Values estimated by a neural network for possibly hypothetical materials

We ran ML-RPBE on the (010) facet of Cr₂CoOs₂ (Cmmm, No. 65) and found that its adsorption energy of CO by RPBE is -1.84 eV.